{"formula": "a-TiO₂-BaO-SiO₂ (molar ratio 46:31:23)", "xc": "ML-r2SCAN+rVV10", "remark": "a learned potential made the glass", "material density [g cm⁻³]": 4.10}
{"formula": "a-Y₂O₃-TiO₂ (molar ratio 42.9:57.1)", "xc": "ML-r2SCAN+rVV10", "remark": "a learned potential made the glass", "material density [g cm⁻³]": 4.75}
{"formula": "a-Ga₂O₃-In₂O₃-HfO₂ (molar ratio 39.7:32.8:27.6)", "xc": "ML-r2SCAN+rVV10", "remark": "a learned potential made the glass", "material density [g cm⁻³]": 6.66}
{"formula": "a-As₄₇Se₄₄Si₉", "xc": "ML-r2SCAN+rVV10", "remark": "a learned potential made the glass", "material density [g cm⁻³]": 4.19}
{"formula": "a-Ge₇₈Se₁₀Te₈Sb₄", "xc": "ML-r2SCAN+rVV10", "remark": "a learned potential made the glass", "material density [g cm⁻³]": 5.26}
{"formula": "amorphous La26Sn50Te24", "xc": "ML-r2SCAN+rVV10", "remark": "a learned potential made the glass", "material density [g cm⁻³]": 6.24}
{"formula": "a-Te₇₇Zr₁₂Se₈Sb₃", "xc": "ML-r2SCAN+rVV10", "remark": "a learned potential made the glass", "material density [g cm⁻³]": 5.54}
{"formula": "amorphous Cu11S73Se16", "xc": "ML-r2SCAN+rVV10", "remark": "a learned potential made the glass", "material density [g cm⁻³]": 2.79}
{"formula": "a-Cr₅₃Se₄₀As₇", "xc": "ML-r2SCAN+rVV10", "remark": "a learned potential made the glass", "material density [g cm⁻³]": 5.35}
{"formula": "amorphous Ga31S47Se22", "xc": "ML-r2SCAN+rVV10", "remark": "a learned potential made the glass", "material density [g cm⁻³]": 3.55}
{"formula": "Cu₆₇Ca₂₅B₈ metallic glass", "xc": "ML-r2SCAN", "remark": "a learned potential made the glass", "material density [g cm⁻³]": 5.32}
{"formula": "a-MgO-ZrO₂ (molar ratio 56:44)", "xc": "ML-r2SCAN+rVV10", "remark": "a learned potential made the glass", "material density [g cm⁻³]": 4.36}
{"formula": "a-Se₄₄As₂₅S₁₇Sb₁₄", "xc": "ML-r2SCAN+rVV10", "remark": "a learned potential made the glass", "material density [g cm⁻³]": 4.38}
{"formula": "a-WO₃-La₂O₃-SiO₂ (molar ratio 88.9:5.8:5.3)", "xc": "ML-r2SCAN+rVV10", "remark": "a learned potential made the glass", "material density [g cm⁻³]": 5.40}
{"formula": "a-Al₂O₃-La₂O₃-Ta₂O₅ (molar ratio 48:40:12)", "xc": "ML-r2SCAN+rVV10", "remark": "a learned potential made the glass", "material density [g cm⁻³]": 5.36}
{"formula": "a-SiO₂-K₂O-P₂O₅-B₂O₃ (molar ratio 75:9.4:9.4:6.3)", "xc": "ML-r2SCAN+rVV10", "remark": "a learned potential made the glass", "material density [g cm⁻³]": 2.22}